These calculated values have been blurred a little, so none is exact.

For Ruddlesden-Popper Ba2ZrS4(110) covered by tetragonal SrWO4(112), the CBM of SrWO4 relative to Ba2ZrS4 at the approximate r2SCAN+rVV10 with HSE06 band edges level of theory is about 2.6 eV.
The approximate r2SCAN+rVV10 with HSE06 band edges prediction for the CBM of AlInN2 relative to Ag2ZnSnS4 of stannite Ag2ZnSnS4(001) covered by orthorhombic AlInN2(010) [wurtzite (10-10)] is about 0.73 eV.
Approximate r2SCAN+rVV10 with HSE06 band edges CBM of CsCuO relative to K2Te for Cmcm CsCuO(110) on Fm-3m K2Te(111): -0.4 eV.
This section concerns cubic Cu3TaSe4(100) covered by Ruddlesden-Popper Ba2ZrS4(001), whose CBM of Ba2ZrS4 relative to Cu3TaSe4 in approximate r2SCAN+rVV10 with HSE06 band edges is about -1.6 eV.
With the approximate r2SCAN+rVV10 with HSE06 band edges functional, the CBM of InTaO4 relative to GdAlO3 for orthorhombic GdAlO3(100) covered by monoclinic InTaO4(110) (remark: 4f levels left out) works out to -0.8 eV.
The CBM of HfO2 relative to TlCl that approximate r2SCAN+rVV10 with HSE06 band edges assigns to CsCl-type TlCl(110) covered by HfO2(010) [Pbca] is 2.0 eV.
With exchange and correlation described by approximate r2SCAN+rVV10 with HSE06 band edges, the CBM of ScAl3C3 relative to BP for cubic BP(110) covered by hexagonal ScAl3C3(10-12) is about -1.3 eV.
With exchange and correlation described by approximate r2SCAN+rVV10 with HSE06 band edges, the CBM of ZrS2 relative to Ag2SiS3 for monoclinic Ag2SiS3(10-1) covered by trigonal ZrS2(0001) is -1.63 eV.
The table lists the approximate r2SCAN+rVV10 with HSE06 band edges CBM of SiO2 relative to SrF2 for cubic SrF2(110) covered by trigonal SiO2(01-11) as 0.03 eV.
Method: approximate r2SCAN+rVV10 with HSE06 band edges; property: CBM of CeO2 relative to BaF2; structure: cubic BaF2(111) covered by cubic CeO2(111); value: -3.0 eV.
For Fm-3m Be2C(111) on R-3m KErS2(0001) (remark: 4f levels left out), we find the approximate r2SCAN+rVV10 with HSE06 band edges CBM of Be2C relative to KErS2 to be about -2.6 eV.
Method: approximate r2SCAN+rVV10 with HSE06 band edges; property: CBM of Sr2Nb2O7 relative to ZnSe; structure: Cmc21 Sr2Nb2O7(010) on F-43m ZnSe(110); value: -0.92 eV.
For a system consisting of P42/mnm MgF2(100) on Fm-3m PrN(100) (remark: 4f levels left out), the approximate r2SCAN+rVV10 with HSE06 band edges CBM of MgF2 relative to PrN is 1.87 eV.
Based on approximate r2SCAN+rVV10 with HSE06 band edges, the CBM of BaTe relative to NaLuS2 for Fm-3m BaTe(100) on R-3m NaLuS2(10-14) is estimated at -0.6 eV.
According to approximate r2SCAN+rVV10 with HSE06 band edges, the CBM of Ca3PN relative to ZrOS for cubic ZrOS(110) covered by cubic antiperovskite Ca3PN(110) equals 1.09 eV.
[approximate r2SCAN+rVV10 with HSE06 band edges] The CBM of Ca2Si relative to WSe2 for hexagonal WSe2(0001) covered by orthorhombic Ca2Si(100) is about 0.45 eV.
Applied to cubic TbNiSb(110) covered by monoclinic CuNbO3(110) (remark: 4f levels left out), approximate r2SCAN+rVV10 with HSE06 band edges gives the CBM of CuNbO3 relative to TbNiSb as 0.39 eV.
